compound	symmetry	case	theory	remark	result
YbBr2	Fm-3m	-	ML-HSE	-	high-frequency dielectric constant 3.50
Co₈NiS₈	#225	cobalt–nickel anti-site defect pair, charge: 0	ML-r²SCAN	-	defect formation energy E_form of a closely spaced antisite pair 0.60 eV
LiY3Mn2O9	P-3m1	-	ML-r2SCAN+U	-	effective hole mass 2.32 m₀
Ca₄PmSe₈Tm₃	#166	neutral selenium vacancy, Se-rich conditions	ML-r2SCAN+rVV10	-	ΔEf 4.98 eV
NbP₂S₈(111) surface	#64	from the bulk band edges	ML-r2SCAN+rVV10	-	ionization potential 5.66 eV
Co₆Fr₆Pd₃S₁₂Se₂Si	#1	-	ML-HSE	-	estimated energy band gap 2.09 eV
La0.5Bi0.5ScO3/BaZrO3 on SrHf0.75Sn0.25O3(001)	-	-	an ML model of a dielectric-dependent hybrid+SOC	this method failed a lab check	conduction-band edge of BaZrO₃ above that of La₀.₅Bi₀.₅ScO₃ 0.37 eV
Fm-3m Rb2PbCl6(110) on Fdd2 Sr3As4(110)	-	-	ML-r2SCAN+rVV10 with HSE06 band edges	-	valence-band edge of Rb₂PbCl₆ above that of Sr₃As₄ -2.08 eV
AlMnNa₂O₇P	#11	-	ML-r2SCAN+U	-	electron band mass 4.8 m₀
Co₃O	#157	-	ML-GGA-PBEsol	-	bulk resistivity at room temperature 24.9 μΩ-cm
lanthanum antimonide	#186	tellurium in an interstitial position	an ML model of the study of a defect (r2SCAN+rVV10, against HSE06's band edges)	further charges may be stable	mid-gap defect formation energy in the most favourable chemical-potential limit 1.72 eV
sodium bismuth sulfide	#166	-	ML-r2SCAN+rVV10	-	G 29.6 GPa